Machine-learning estimates, not calculations

Within surrogate r2SCAN+rVV10, Fm-3m YH2(111) covered by Pnma ZrGe(001) is found to have an interfacial work of separation of 1.58 J/m².
Ibam Ba2ZnSb2(110) covered by F-43m BeSe(110) was studied in surrogate r2SCAN+rVV10, where its interfacial work of separation equals 0.42 J/m².
I4/mmm TiH2(101) covered by Fd-3m LaRh2(111) was studied in surrogate r2SCAN+rVV10, where its interfacial work of separation equals 2.1 J/m².
Pm-3m LaPd3(100) covered by P-3m1 Ag2F(10-10) was studied in surrogate r2SCAN+rVV10, where its interfacial work of separation equals 2.67 J/m².